ML estimates for known or invented materials (not simulated directly).

Sr2OCN2 [C2/c, monoclinic] by ML-DFT (r2SCAN) -> hole mass 2.58 m_e
InCsBr3 [C2, monoclinic] by ML-r2SCAN+rVV10 -> hole mass 1.60 m_e
AlCrSe3 [Pnma, orthorhombic] by ML-r2SCAN+rVV10 -> hole mass 1.75 m_e
YTeO3Br [P21, monoclinic] by ML-DFT (r2SCAN) -> hole mass 3.02 m_e